# Neural-network predictions for materials that may not exist (not simulated directly)

the crystalline Nb$_3$AlN$_4$/Al$_2$O$_3$ interface, interfacial oxygen 7 nm⁻² was studied in ML-r2SCAN meta-GGA (remark: a learned potential made the glass; this method failed a lab check), where its effective metal work function equals 5.2 eV.

The (10-10) surface of CuSb (space group P63/mmc) was studied in ML-r2SCAN meta-GGA, where its surface energy per unit area equals 0.5 J m-2.